ML estimates (not calculations)

Calculations on a-Ge56As13Te26Se5 (at.%) with ML-r2SCAN+rVV10 (remark: a learned potential made the glass) yield a density (d) of 5.31 g/cm3.

With ML-HSE, we obtain for MgHfSiO5 (Cc) a clamped-ion dielectric permittivity ε(∞) of 3.08.

With ML-HSE, we obtain for a-Ge19Sb10Te71 (at.%) (remark: a learned potential made the glass) a predicted gap without tail states of 1.20 eV.

With an ML model of a dielectric-dependent hybrid with spin–orbit coupling, we obtain for PbTiO3/CaZr0.5Ti0.5O3 on SrTiO3(001) (remark: this method failed a lab check) a CBO (second layer − the first layer) of 1.05 eV.

Calculations on a-Ta2O5–HfO2–SrO (34.2 mol% Ta2O5, 33.6 mol% HfO2, 32.2 mol% SrO) with ML-r2SCAN+rVV10 (remark: a learned potential made the glass) yield an elastic modulus (E) of 90 GPa.

Calculations on Nb2Mo2O11 (Pmn21) with ML-HSE06 with spin-orbit coupling where it matters, over all directions yield an electron band mass of 0.68 m₀.

With ML-r2SCAN+rVV10, we obtain for a Re(10-10) contact to SnS monolayer an unrelaxed work of separation W_sep of 3.11 J m-2.

With ML-r2SCAN+rVV10 with HSE06 band edges, we obtain for AuSn(10-11) (P63/mmc) on a PdS2(001) (Pbca) substrate (remark: this method failed a lab check) an n-SBH of 0.30 eV.

With ML-r2SCAN+rVV10 with HSE06 band edges, we obtain for an Y(0001) contact to PdS2 monolayer (remark: this method failed a lab check) an n-SBH of 1.17 eV.

Calculations on Hf3AlVOsRh (Fm-3m) with ML-r²SCAN yield a bulk elastic modulus of 173 GPa.

With ML-r²SCAN, we obtain for amorphous W66Ta22Si4B8 alloy (at.%) (remark: a learned potential made the glass) a density (d) of 16.65 g/cm3.

With ML-HSE, we obtain for Te vacancy in Be2TeO (I-42d) (remark: further charges may be stable) an ε(+1/0) − E_v of 1.93 eV.

Calculations on a-SiO2/a-HfO2 (oxide layer: 75% Ag + 25% Y) with ML-r²SCAN (remark: a learned potential made the glass; this method failed a lab check; the HfO2 is largely crystalline) yield a V_th shift of -0.892 V.

With ML-r²SCAN, we obtain for MgAl3SiN5 (P2221) a clamped-ion dielectric permittivity ε(∞) of 4.21.

Calculations on a-Sb50Se33S17 (at.%) with ML-r2SCAN+D3 (remark: a learned potential made the glass) yield a formation energy of -0.13 eV per atom.

Calculations on a (100)-oriented surface of ZrTa2O6(O2) (F222) with ML-r²SCAN yield a surface energy σ of 0.85 J m-2.

Calculations on a-Ta2O5–BaO–HfO2 (66.7 mol% Ta2O5, 20 mol% BaO, 13.3 mol% HfO2) with ML-r2SCAN with HSE06's shift (remark: a learned potential made the glass; this method failed a lab check) yield a predicted Tauc gap of 4.73 eV.

Calculations on a NbC contact on In2AsP(110) with ML-r²SCAN yield an interfacial energy σ of 0.77 J m-2.

Calculations on amorphous Ti64Ge36 oxide with ML-r²SCAN (remark: a learned potential made the glass) yield a static dielectric constant ε_0 of 16.7.

Calculations on Cr7Si16PO48 (P1) with ML-HSE yield a predicted bandgap energy of 1.73 eV.

With ML-r²SCAN, we obtain for RuB2 on InAs(001) an interfacial energy σ of 1.54 J m-2.

Calculations on PrBiSc2(BO3)4 (P1) with ML-r²SCAN yield a formation energy per atom of -2.95 eV per atom.

Calculations on the point defect F_S in HgCd2S3 (Cc) with ML-HSE (remark: further charges may be stable) yield an ε(+1/0) − E_v of 1.52 eV.

Calculations on Y4AmZnC2S3 (I-4) with ML-r²SCAN yield a bulk elastic modulus of 92 GPa.